In place of calculations or measurements, all entries below give a machine-learned model's estimate of what the named method would yield. Some random noise has been added.

With the ML-predicted r2SCAN+rVV10 functional, the interfacial work of separation (both surfaces relaxed, impurity retained by the one that binds it more strongly) for an overlayer of W(110) on NbO(110) with 14.0 Cl atoms per square nanometre at the buried interface (remark: this method has passed no lab check, and failed one on pairs that react) works out to 1.9 J m⁻².
The ML-predicted r2SCAN data give the relaxed work of separation for Au(111) on PdSi(111) with H impurities at 9.8e14 cm⁻² trapped beneath the film (remark: not checked against measurements) as about 1.0 J m⁻².
Within the ML-predicted r2SCAN approximation, the best-site segregation energy (interface minus semiconductor interior) for interstitial Ni at the Si(110) face beneath a layer of PdSn3 (remark: an idealized interface) takes the value -1.3 eV.
For Sn_Ge–Cr_i in diamond-cubic Ge, ML-predicted HSE06 gives the E_bind (positive means attraction) for neutral pair from neutral constituents as 0.3 eV.
The binding energy of the complex (positive = bound) for neutral pair from neutral constituents that ML-predicted HSE06 assigns to Se$_{As}$–Hf$_{i}$ in B3 AlAs is 0.11 eV.
Evaluating the work of separation (relaxed separated slabs minus the joined interface, per unit area, with the impurity on its preferred side) for a layer of Rh(111) on a substrate of baddeleyite-structured HfO2(001) with S at a dose of 6.3e14 cm^-2 sandwiched between them (remark: this method failed a lab check: a work of adhesion's change between two substrates) with ML-predicted r2SCAN+rVV10 gives 0.7 J m⁻².
System: H on Si's site next to interstitial Cu in diamond cubic Si (Fd-3m); functional: ML-predicted HSE06; binding energy (positive if they attract) (between neutral defects): 3.09 eV.
For a system consisting of an interstitial Co atom at the interface of Pt2Ge on Ge(001) (remark: an idealized interface), the ML-predicted r2SCAN interface segregation energy (lowest-energy interface site minus semiconductor bulk site) is -1.9 eV.
Entry for an Al_Ge-S_Ge pair in zinc-blende SiGe (F-43m, no. 216, ordered alloy): ML-predicted HSE06 binding energy (positive if they attract) (between neutral defects) = 1.0 eV.
When a B–F defect pair (B(Ge)–F(Ge)) in zinc blende SiGe (ordered alloy phase) is treated with ML-predicted HSE06, the complex binding energy (energy cost of separating the pair) for neutral defects is about 0.9 eV.
Applied to the C-on-Si substitution at the interface of amorphous In0.8Nb0.2O1.7 on Si(001) (remark: an idealized interface; a learned potential made the glass), ML-predicted r2SCAN gives the interfacial dopant segregation energy as -1.1 eV.
With ML-predicted HSE06, the total association energy (energy released when the vacancy and all dopants come together, all species neutral) for the vacancy-dopant cluster AsBV in diamond-cubic Ge (Fd-3m) is 1.39 eV.
Checked the ML-predicted r2SCAN segregation energy (best interface site versus semiconductor bulk, negative values favour pile-up) for an interstitial Na atom at the plane of contact between YGe and Si(111) (remark: an idealized interface) and got -0.2 eV.
Note that the ML-predicted r2SCAN segregation energy (negative when the best interface site is more stable than a site inside the semiconductor) for Sn on the Si sublattice at an interface site in the CoSi2 (fluorite type)/Si(111) stack (remark: an idealized interface) is -0.6 eV.
The predicted E_b (neutral pair from neutral constituents, energy cost of separating the pair) for Se on N's site next to interstitial Zn in wurtzite GaN (P63mc), using ML-predicted HSE06, is about 0.2 eV.
Next is Bi(0001) on MoSi2(110) with 9.7e14 atoms/cm² of Zr trapped beneath the film (remark: this method has passed no lab check, and failed one on pairs that react), where ML-predicted r2SCAN+rVV10 puts the relaxed separation work (lower of the values for leaving the impurity on the film or on the substrate) at 2.45 J m⁻².
Method: ML-predicted HSE06; property: binding energy (positive if they attract) (between neutral defects); structure: an interstitial Cr atom paired with an interstitial B atom (Crᵢ–Bᵢ) in α-quartz GeO₂ (P3₁21); value: 1.9 eV.
